{"formula": "Ni5In", "sg": "Cmmm", "xc": "ML-r2SCAN", "relative change in magnetic moment per unit volumetric strain, (dM/M)/(dV/V)": 1.43}
{"formula": "MgCrO3", "sg": "P63/mmc", "xc": "ML-r²SCAN+U", "relative change in magnetic moment per unit volumetric strain, (dM/M)/(dV/V)": 0.66}
{"formula": "Sr2La4Fe15O26", "sg": "C2/m", "xc": "ML-r²SCAN+U", "relative change in magnetic moment per unit volumetric strain, (dM/M)/(dV/V)": 0.13}
{"formula": "YNi3N2F6", "sg": "P-3m1", "xc": "ML-r²SCAN+U", "relative change in magnetic moment per unit volumetric strain, (dM/M)/(dV/V)": 0.36}